Surrogate-model predictions

formula; method; remark; work of separation [J/m²]
Ho(0001) covered by LaCu2(10-11); ML-estimated r²SCAN+rVV10; -; 2.4
NbAs(103) covered by Ru4Si3(001); ML-estimated r²SCAN+rVV10; -; 2.7
Fm-3m LiH(100) on R3m MoS2(0001); ML-estimated r²SCAN+rVV10; -; 0.4
Os(0001) on Sr-terminated SrMoO3(001); ML-estimated r²SCAN+rVV10; this method has passed no lab check, and failed one on pairs that react; 1.4